# Predictions of a model fitted to DFT for materials that may not exist (not simulated directly)

With ML-r2SCAN meta-GGA, we obtain for Ba2VO5 (Cm) a mean-field ordering temperature of 25.1 K.
Calculations on LiMnS2 (C2/c, no. 15) with ML-r2SCAN+rVV10 yield a specific heat at constant volume at 298 K of 0.710 J g⁻¹ K⁻¹.
Calculations on Y2Cu3Ga2 (C2/m) with ML-r2SCAN meta-GGA yield a D_calc of 6.72 g/cc.
With ML-r2SCAN meta-GGA, we obtain for MgBeO2 (P63mc, no. 186) a volume per atom of 9.07 Å^3/atom.
With ML-r2SCAN meta-GGA, we obtain for AgFe2(PO4)2 (Cmme, no. 67) (at T = 300 K) a percentage of lattice thermal conductivity from wave-like tunnelling of 12.1.
With ML-r2SCAN+rVV10 shifted to the HSE06 gap, we obtain for TeO2Br2 (C2/m, no. 12) a direct absorption coefficient at 589 nm of 0.0 per μm.
With ML-r2SCAN + spin-orbit coupling, we obtain for Cs4LiK3F8 (R-3m) a valence-band spin-splitting strength αv of 0.0000 eV Å.
With ML-r2SCAN+rVV10, we obtain for Y3SnTe2 (Immm) a N(EF) with SOC of 0.318 per eV per atom.
With ML-r2SCAN meta-GGA, we obtain for MnAgZn (P-62m, no. 189) a CIE L* of 82.4.
Calculations on RbBiO2 (R-3c, no. 167) with ML-r2SCAN meta-GGA yield an effective mass of holes in the a–b plane of 1.67 m_0.
With ML-r2SCAN meta-GGA, we obtain for PbAl12O19 (P63/mmc) a strongest IR peak position of 583 1/cm.
With ML-r2SCAN+rVV10 and r2SCAN, we obtain for SrAgAuGeSe4 (C2) a maximum thickness-shear electromechanical coupling coefficient k² of 10.7 %.